# Predictions of a model fitted to DFT for known or invented materials

Task: estimate the ML-r2SCAN+U result for Dy2BaMnS6 (P21/c).
Answer: bulk elastic modulus 65 GPa

Q: What does ML-r2SCAN with HSE06 band edges give for Mn3Si on AlGaN2(0001) (remark: this method failed a lab check)?
A: The Ec − EF at the interface is 1.52 eV.